ML estimates for real and hypothetical materials (not calculations):

Crystal, Theory, Remark, Work of separation W_sep [J/m^2]
disilicon dinitride oxide (010) [Cmc2_1] covered by ceria(110) [Fm-3m], ML-r2SCAN+rVV10, this method failed a lab check, 2.28
scandium(III) sulfide (001) [Fddd] covered by lead fluoride (110) [Fm-3m], ML-r2SCAN+rVV10, this method failed a lab check, 1.09
lanthanum vanadate (001) [P2_1/c] covered by platinum ditelluride (0001) [P-3m1], ML-r2SCAN+rVV10, this method failed a lab check, 0.32
tantalum diboride (0001) [P6/mmm] covered by lanthanum oxyorthosilicate (010) [P2_1/c], ML-r2SCAN+rVV10, this method failed a lab check, 1.59